Sn₅Pt₄Ge₄ in C2/m by ML-r2SCAN → plasma frequency 4.07 eV
Bi on a GaAs(110) substrate by ML-r2SCAN → interface energy 0.64 J/m²
InIr2AlGe in P4/nmm by ML-r2SCAN → bulk modulus 167 GPa
a-W₀.₆₃Si₀.₂₅Al₀.₁₂O₂.₅₇ by ML-r2SCAN with HSE06's shift (remark: a learned potential made the glass; this method failed a lab check) → estimated Tauc gap 4.22 eV